Surrogate-model predictions

Compound & Space group & System & Functional & Remark & Result \\
\hline
zinc(II) selenide (ZnSe) & - & Va_{Se}-mediated P_{Se} diffusion, singly positive & ML-estimated hybrid DFT (HSE06) & - & migration barrier 1.65 eV \\
wurtzite BeO & P63mc & Nb on Be's site next to interstitial Cu & surrogate hybrid DFT (HSE06) & - & binding energy E_b (energy cost of separating the pair) for neutral defects 2.6 eV \\
carbon (C) & Fd3̄m & Zn–Cu defect pair (Zn_{C}–Cuᵢ) & estimated hybrid DFT (HSE06) & shallow levels aren't counted & ε(+/0) − E_v 0.9 eV \\
rhombohedral perovskite LAO & - & As–Fe defect pair (As_{Al}–Fe_{La}) & ML-hybrid DFT (HSE06) & - & binding energy E_b (energy cost of separating the pair) for As_{Al}′′ + Fe_{La}′ ⇌ (As_{Al}-Fe_{La})′′′ 0.42 eV \\
bixbyite In2O3 & Ia-3 & Mg on In's site next to interstitial Be & surrogate hybrid DFT (HSE06) & - & binding energy E_b (energy cost of separating the pair) for Mg_{In}′ + Beᵢ•• ⇌ (Mg_{In}-Beᵢ)• 1.3 eV \\
wurtzite GaN & P63mc & Fe on Ga's site next to La on Ga's site & estimated hybrid DFT (HSE06) & - & binding energy E_b (energy cost of separating the pair) for Fe_{Ga}× + La_{Ga}• ⇌ (Fe_{Ga}-La_{Ga})• 0.44 eV \\
germanium (Ge) & - & B–Cr defect pair (B_{Ge}–Crᵢ) & ML-predicted hybrid DFT (HSE06) & shallow levels aren't counted & ε(+/0) − E_v 0.31 eV \\
aluminum oxide (Al₂O₃) & C2/m & interstitial C diffusion, θ-phase, net charge 0 & ML-predicted DFT (r2SCAN) & - & migration barrier 1.52 eV \\